| Crystal | Symmetry | Theory | Estimated band gap [eV] |
|---|---|---|---|
| Fe4O8SiZn | Imm2 | ML-r2SCAN+U | 0.78 |
| Ag3Fe5Ir7Yb3 | Cm | ML-r2SCAN meta-GGA | 0.00 |